formula; symmetry; method; ε_∞
Mg2CdNiGe4O12; P2/c; ML-HSE06, on the structure from r²SCAN+U; 3.34